# Approximate values from a learned model for materials that may not exist (not simulated directly)

Q: What does ML-r2SCAN meta-GGA give for a-SiO2/a-HfO2 (oxide layer: 75% W + 25% Pb) (remark: a learned potential made the glass; this method failed a lab check; the HfO2 is largely crystalline)?
A: The Vth change is -0.447 V.